Machine-learning estimates, not calculations

Q: What does surrogate HSE06 give for tin at a germanium site paired with a carbon atom at an interstitial site in germanium?
A: The energy lowering upon pairing, Sn_Ge(0) + C_i(0) → Sn_Ge–C_i(0) is 0.22 eV.

Q: What does surrogate HSE06 give for a C interstitial paired with interstitial N in diamond (C)?
A: The neutral-state association energy is 4.86 eV.